Machine-learning estimates, not calculations

| crystal | symmetry | case | functional | remark | result |
|---|---|---|---|---|---|
| β-Ga2O3 | C2/m | P on O's site next to Zn on Ga's site | ML-HSE06 | - | binding energy Eb (n-type limit, EF = Ec, positive if bound) -0.45 eV |
| wurtzite AlN | - | Li–vacancy pair moving on the Al sublattice, q = -5 | surrogate HSE06 | - | migration barrier 2.07 eV |
| wurtzite GaN | P63mc | S–vacancy defect pair (SN–VGa) | ML-predicted HSE06 | shallow levels aren't counted | (0/-1) level relative to the valence band maximum 1.5 eV |
| C | Fd-3m | Al on C's site next to Sb on C's site | ML-HSE06 | shallow levels aren't counted | (+1/0) level relative to the valence band maximum 1.77 eV |
| monoclinic HfO2 | P21/c | Mg on Hf's site next to interstitial O | estimated HSE06 | - | binding energy Eb (Mg_Hf[0] + O_i[+1] → (Mg_Hf-O_i)[+1], positive if bound) 1.33 eV |
| bulk 2H-WSe2 | - | migration of the Au interstitial, q = +1 | surrogate r2SCAN | - | migration barrier 0.81 eV |
| wurtzite BeO | - | migration of the W interstitial, q = +2 | ML-estimated r2SCAN | - | migration barrier 2.01 eV |
| α-quartz GeO2 | - | migration of the As interstitial, q = +1 | ML-predicted HSE06 | - | migration barrier 0.84 eV |
| θ-Al2O3 | - | migration of the Ta interstitial, q = +5 | ML-HSE06 | - | migration barrier 2.27 eV |
| zinc-blende CdTe | - | migration of the Ti interstitial, q = +2 | ML-predicted r2SCAN | - | migration barrier 1.03 eV |
| bixbyite Sc2O3 | - | migration of the Ba interstitial, q = +2 | ML-predicted HSE06 | - | migration barrier 1.99 eV |
| monoclinic ZrO2 | P21/c | S–Sr defect pair (SO–SrZr) | estimated HSE06 | - | binding energy Eb (S_O[0] + Sr_Zr[-2] → (S_O-Sr_Zr)[-2], positive if bound) 0.43 eV |
| wurtzite ZnO | P63mc | Ge–Li defect pair (Ge_Zn–Li_i) | surrogate HSE06 | - | binding energy Eb (neutral defects, positive if bound) 0.09 eV |
| ZrHfO4 | Pc | Na–Si defect pair (NaZr–SiHf), an ordered alloy | estimated HSE06 | shallow levels aren't counted | (-1/-3) level relative to the valence band maximum 1.82 eV |
| zinc-blende SiC | - | B–Cl defect pair (B_Si–Cl_i) | ML-estimated HSE06 | shallow levels aren't counted | (+1/0) level relative to the valence band maximum 0.11 eV |
| tetragonal TiSrO3 | - | C–Ti defect pair (C_O–Ti_i) | ML-estimated HSE06 | shallow levels aren't counted | (+4/+2) level relative to the valence band maximum 2.46 eV |
| anatase (TiO2) | - | C–Cr defect pair (C_O–Cr_i) | ML-HSE06 | - | binding energy Eb (C_O[+4] + Cr_i[+2] → (C_O-Cr_i)[+6], positive if bound) -0.16 eV |
| diamond-cubic Ge | - | Te–vacancy pair moving on the Ge sublattice, q = +2 | surrogate r2SCAN | - | migration barrier 1.39 eV |
| zinc-blende ZnS | F-43m | Ag on Zn's site next to Cu on Zn's site | ML-HSE06 | - | binding energy Eb (Ag_Zn[0] + Cu_Zn[+1] → (Ag_Zn-Cu_Zn)[+1], positive if bound) 0.28 eV |
| beta-Si3N4 | - | C–Zn defect pair (CSi–ZnSi) | ML-HSE06 | - | binding energy Eb (C_Si[+1] + Zn_Si[0] → (C_Si-Zn_Si)[+1], positive if bound) 1.11 eV |
| CaF2 | Fm-3m | interstitial Be next to interstitial Cr | estimated HSE06 | - | binding energy Eb (n-type limit, EF = Ec, positive if bound) 0.41 eV |
| hafnon (HfSiO4) | - | Co–H defect pair (Co_i–H_i) | surrogate HSE06 | - | binding energy Eb (Co_i[+2] + H_i[+1] → (Co_i-H_i)[+3], positive if bound) -0.73 eV |
| h-BN | P63/mmc | vacancy of B next to interstitial F | estimated HSE06 | - | binding energy Eb (neutral defects, positive if bound) 4.67 eV |
| InGaZnO4 | P2/m | Y on In's site next to interstitial Fe, an ordered alloy | surrogate HSE06 | shallow levels aren't counted | (+3/+2) level relative to the valence band maximum 0.76 eV |
| alpha-quartz SiO2 | - | vacancy–K defect pair (V_Si–K_i) | ML-predicted HSE06 | shallow levels aren't counted | (+1/0) level's depth below the conduction band minimum 5.73 eV |
| rutile SnO2 | - | F–Mn defect pair (F_i–Mn_i) | ML-estimated HSE06 | shallow levels aren't counted | (+1/0) level's depth below the conduction band minimum 0.33 eV |
| Si2N2O | Cmc21 | B on Si's site next to La on Si's site | ML-estimated HSE06 | - | binding energy Eb (B_Si[-1] + La_Si[0] → (B_Si-La_Si)[-1], positive if bound) 1.07 eV |
| bixbyite In2O3 | Ia-3 | Al on In's site next to Ca on In's site | surrogate HSE06 | shallow levels aren't counted | (+1/0) level relative to the valence band maximum 0.5 eV |
| diamond cubic Si | - | S–Be defect pair (S_Si–Be_i) | ML-HSE06 | - | binding energy Eb (S_Si[+2] + Be_i[0] → (S_Si-Be_i)[+2], positive if bound) 0.96 eV |
| cuprite (Cu2O) | - | Mn–Si defect pair (MnCu–SiCu) | ML-predicted HSE06 | - | binding energy Eb (neutral defects, positive if bound) 0.54 eV |